Machine-learning estimates, not calculations

Calculations on NiSi2(111) (Fm-3m) covered by SrHg(111) (Pm-3m) with ML-estimated r2SCAN+rVV10 yield a W_sep of 1.65 J/m^2.
Calculations on Pm-3m TbHg(111) on P63/mmc GaS(0001) with ML-estimated r2SCAN+rVV10 (remark: this method failed a lab check: work of separation) yield a W_sep of 1.35 J/m^2.
With ML-estimated r2SCAN+rVV10, we obtain for SrSnO3(010) (Pnma) covered by PtGe(001) (Pnma) (remark: this method failed a lab check: work of separation) a W_sep of 1.6 J/m^2.
With ML-estimated r2SCAN+rVV10, we obtain for Nb5N6(0001) (P6_3/mcm) covered by PdCoO2(0001) (R-3m) a W_sep of 4.13 J/m^2.
Calculations on MgPd(111) (Pm-3m) covered by LaCuO3(01-12) (R-3c) with ML-estimated r2SCAN+rVV10 yield a W_sep of 4.75 J/m^2.
Calculations on AgCoO2(0001) (P6_3/mmc) covered by LaCrO3(110) (Pnma) with ML-estimated r2SCAN+rVV10 yield a W_sep of 1.53 J/m^2.
Calculations on BaNb4O6(001) (P4/mmm) covered by BaNbO3(100) (Pm-3m) with ML-estimated r2SCAN+rVV10 yield a W_sep of 2.98 J/m^2.
Calculations on HfH2(112) (I4/mmm) covered by W5Si3(100) (I4/mcm) with ML-estimated r2SCAN+rVV10 yield a W_sep of 2.43 J/m^2.
Calculations on Zn(0001) on Si-ended Mo3Si(110) (A15 structure) with ML-estimated r2SCAN+rVV10 (remark: this method has passed no lab check, and failed one on pairs that react) yield a W_sep of 1.88 J/m^2.
Calculations on K2PtCl4(001) (P4/mmm) covered by Pt(111) (Fm-3m) with ML-estimated r2SCAN+rVV10 (remark: this method failed a lab check: work of separation) yield a W_sep of 0.32 J/m^2.
With ML-estimated r2SCAN+rVV10, we obtain for C2/m NbTe2(10-1) on Fm-3m LaN(100) (remark: this method failed a lab check: work of separation) a W_sep of 0.61 J/m^2.
Calculations on La2O3(01-11) (P-3m1) covered by HfSi(001) (Pnma) with ML-estimated r2SCAN+rVV10 (remark: this method failed a lab check: work of separation) yield a W_sep of 1.81 J/m^2.
With ML-estimated r2SCAN+rVV10, we obtain for LaZn(111) (Pm-3m) covered by Ti(10-11) (P6_3/mmc) a W_sep of 2.67 J/m^2.
Calculations on CaF2(111) (Fm-3m) covered by Ag3PS4(010) (Pmn2_1) with ML-estimated r2SCAN+rVV10 yield a W_sep of 0.34 J/m^2.
With ML-estimated r2SCAN+rVV10, we obtain for Fm-3m NbN(100) on P-3m1 HfSe2(0001) (remark: this method failed a lab check: work of separation) a W_sep of 1.2 J/m^2.
With ML-estimated r2SCAN+rVV10, we obtain for P-3m1 MgBr2(0001) on R-3m TlErS2(0001) a W_sep of 0.16 J/m^2.